As1 Fe3 Ni4 (P4/mmm) by ML-DFT (r2SCAN) => imaginary dielectric function ε_2 (interband only) at 5 eV 7.0